Estimated by a model fitted to DFT

compound  theory  remark  interfacial work of separation [J/m2]
cubic BeSe(111)A/cubic ZnS(111)A  estimated r2SCAN+rVV10  -  1.1
P63/mmc Co(0001) on P42/m PdS(001)  estimated r2SCAN+rVV10  this method failed a lab check: work of separation  2.7
cubic SrPd2(111)/cubic PbTiO3(110)  estimated r2SCAN+rVV10  this method failed a lab check: work of separation  1.6
Pm-3n Mo3Ge(111) on Pm-3m LaPb3(111)  estimated r2SCAN+rVV10  -  2.6
Fm-3m PbSe(111) on Fm-3m NaI(100)  estimated r2SCAN+rVV10  -  0.2
cubic CsPbCl3(100)/orthorhombic CaPtO3(011)  estimated r2SCAN+rVV10  -  1.1
hexagonal Ru(0001)/cubic Li2Se(110)  estimated r2SCAN+rVV10  this method failed a lab check: work of separation  1.4
Sr(001) deposited on CuAl2-type Ta2B(101)  estimated r2SCAN+rVV10  this method has passed no lab check, and failed one on pairs that react  1.9
P4132 Nb3Al2C(110) on F-43m GaAs(110)  estimated r2SCAN+rVV10  this method failed a lab check: work of separation  2
Cd(0001) deposited on rock salt-type LiCl(001)  estimated r2SCAN+rVV10  this method failed a lab check: a work of adhesion's change between two substrates  0.3
cubic Mo(100)/tetragonal Y2BiO2(001)  estimated r2SCAN+rVV10  -  2.7
tetragonal Pt2Si(112)/trigonal La2O2Se(0001)  estimated r2SCAN+rVV10  this method failed a lab check: work of separation  1.1